Output of a DFT surrogate for materials that may not exist (not calculations).

| formula | symmetry | case | method | E_mig [eV] |
|---|---|---|---|---|
| GaInAu2Te4 | Pccm | interstitial Au diffusion, ion charge: 2, path: the easiest | ML-r2SCAN+rVV10 on a learned potential's paths | 0.42 |